# Properties predicted by machine learning for known or invented materials

With ML-r2SCAN+rVV10 with HSE06 band edges, we obtain for Pm-3n Nb3Ge(111) on P42/mnm ZnSb2O6(101) (remark: this method failed a lab check) an electron barrier of -0.47 eV.
With ML-r2SCAN+rVV10 with HSE06 band edges, we obtain for Pm-3m SrTl(110) on Fm-3m CaSe(100) (remark: this method failed a lab check) an electron barrier of 0.54 eV.
With ML-r2SCAN+rVV10 with HSE06 band edges, we obtain for Fm-3m TiN(100) on I-42d MgSiAs2(100), fit 4 (remark: this method failed a lab check) an electron barrier of 1.03 eV.
With ML-r2SCAN+rVV10 with HSE06 band edges, we obtain for P63/mmc Ti3Al(10-10) on P-31m InSiTe3(0001) (remark: this method failed a lab check) an electron barrier of 0.15 eV.
With ML-r2SCAN+rVV10 with HSE06 band edges, we obtain for Fm-3m TbTe(100) on P4/nmm YOF(001) (remark: this method failed a lab check; 4f levels left out) an electron barrier of 1.78 eV.
With ML-r2SCAN+rVV10 with HSE06 band edges, we obtain for Pm-3m Ni3Ge(110) on I-43d Sc4C3(110) (remark: this method failed a lab check) an electron barrier of 0.88 eV.
Calculations on Pca2₁ HfO₂ (100) contacted by Pmmn Ag₃Sn (100) with ML-r2SCAN+rVV10 with HSE06 band edges (remark: this method failed a lab check) yield an electron barrier of 1.76 eV.
Calculations on P3₁21 Te (101̄0) contacted by I4̄ Ni₃P (110) with ML-r2SCAN+rVV10 with HSE06 band edges (remark: this method failed a lab check) yield an electron barrier of 0.30 eV.
Calculations on Cmcm YGe(001) on Fm-3m LiI(100) with ML-r2SCAN+rVV10 with HSE06 band edges (remark: this method failed a lab check) yield an electron barrier of 1.87 eV.
Calculations on R3̄ BaSnF₆ (011̄2) contacted by Fm3̄m Pt (100) with ML-r2SCAN+rVV10 with HSE06 band edges (remark: this method failed a lab check) yield an electron barrier of 1.98 eV.
Calculations on Cmcm InPO₄ (010) contacted by Pa3̄ CuS₂ (100) with ML-r2SCAN+rVV10 with HSE06 band edges (remark: this method failed a lab check) yield an electron barrier of 1.38 eV.
Calculations on Fm-3m Rh(110) on P31c Ge3N4(10-10) with ML-r2SCAN+rVV10 with HSE06 band edges (remark: this method failed a lab check) yield an electron barrier of 1.99 eV.
Calculations on P63/mmc V2AlC(0001) on Pbca ZnSb(001) with ML-r2SCAN+rVV10 with HSE06 band edges (remark: this method failed a lab check) yield an electron barrier of 0.54 eV.
With ML-r2SCAN+rVV10 with HSE06 band edges, we obtain for C2/c Ba₂ZnO₃ (010) contacted by Fm3̄m Ag (111), coincidence cell 2 (remark: this method failed a lab check) an electron barrier of 3.45 eV.
Calculations on Pna2₁ MgSiN₂ (100) contacted by I4/m Ti₅Se₄ (110) with ML-r2SCAN+rVV10 with HSE06 band edges (remark: this method failed a lab check) yield an electron barrier of 2.91 eV.
With ML-r2SCAN+rVV10 with HSE06 band edges, we obtain for Cm InGa₃N₄ (010) [wurtzite (11-20)] contacted by P6̄m2 TaN (101̄1) (remark: this method failed a lab check) an electron barrier of 0.08 eV.
Calculations on 4H SiC (101̄0) contacted by I4/mcm Co₂B (110) with ML-r2SCAN+rVV10 with HSE06 band edges (remark: this method failed a lab check) yield an electron barrier of 1.75 eV.
Calculations on F4̄3m TiPtSn (110) contacted by Pm3̄m YB₆ (110) with ML-r2SCAN+rVV10 with HSE06 band edges (remark: this method failed a lab check) yield an electron barrier of 0.77 eV.
Calculations on Im-3m Li(100) on Ibam Ba2ZnSb2(010) with ML-r2SCAN+rVV10 with HSE06 band edges (remark: this method failed a lab check) yield an electron barrier of 0.06 eV.
Calculations on P3̄m1 Sm₂O₂Se (011̄1) contacted by P6̄m2 NbN (101̄1) with ML-r2SCAN+rVV10 with HSE06 band edges (remark: this method failed a lab check; 4f levels left out) yield an electron barrier of 0.63 eV.
Calculations on Ia3̄ Y₂O₃ (110) contacted by Cmcm NbB (001) with ML-r2SCAN+rVV10 with HSE06 band edges (remark: this method failed a lab check) yield an electron barrier of 1.47 eV.
Calculations on I4̄2d CdSiAs₂ (110) contacted by Fdd2 Y₃Ge₅ (011) with ML-r2SCAN+rVV10 with HSE06 band edges (remark: this method failed a lab check) yield an electron barrier of 0.71 eV.
With ML-r2SCAN+rVV10 with HSE06 band edges, we obtain for I4/mcm W5Si3(110) on Pnnm FeSe2(001) (remark: this method failed a lab check) an electron barrier of 1.07 eV.
With ML-r2SCAN+rVV10 with HSE06 band edges, we obtain for R3̄ ZnSnF₆ (011̄2) contacted by Cmcm YGe (001) (remark: this method failed a lab check) an electron barrier of 0.08 eV.
With ML-r2SCAN+rVV10 with HSE06 band edges, we obtain for Pm-3m ScRh3(100) on I-42d CuAlS2(101) (remark: this method failed a lab check) an electron barrier of 1.70 eV.
With ML-r2SCAN+rVV10 with HSE06 band edges, we obtain for F4̄3m InP (110) contacted by P6₃/mmc Nb₄AlC₃ (0001) (remark: this method failed a lab check) an electron barrier of 0.18 eV.
With ML-r2SCAN+rVV10 with HSE06 band edges, we obtain for Fm3̄m SrO (100) contacted by R3̄m As (0001) (remark: this method failed a lab check) an electron barrier of 3.72 eV.
Calculations on Ia3̄ La₂O₃ (110) contacted by R3̄m LiPb (112̄0) with ML-r2SCAN+rVV10 with HSE06 band edges (remark: this method failed a lab check) yield an electron barrier of 1.37 eV.
With ML-r2SCAN+rVV10 with HSE06 band edges, we obtain for F4̄3m CdSe (110) contacted by Pmmn Ag₃Sn (100) (remark: this method failed a lab check) an electron barrier of 0.05 eV.
Calculations on Ima2 Ca₂Ga₂O₅ (010) contacted by I4/mmm TiAl₃ (112) with ML-r2SCAN+rVV10 with HSE06 band edges (remark: this method failed a lab check) yield an electron barrier of 0.50 eV.
With ML-r2SCAN+rVV10 with HSE06 band edges, we obtain for P-6m2 LiPd(10-10) on I41/a SrWO4(001) (remark: this method failed a lab check) an electron barrier of 1.12 eV.
Calculations on P2₁/m Zn₃Mo₂O₉ (001) contacted by I4/mmm VNi₃ (001) with ML-r2SCAN+rVV10 with HSE06 band edges (remark: this method failed a lab check) yield an electron barrier of 1.13 eV.